compound & space group & method & vibrational free energy at 200 K [meV per atom] \\
\hline
La$_{18}$MgCd$_2$Ge$_6$Se$_{28}$O$_{14}$ & P$\bar{1}$, no. 2 & ML-DFT-r2SCAN & 8.3 \\
calcium gallium sulfide & I$\bar{4}$2m, no. 121 & ML-DFT-r2SCAN & 20.8 \\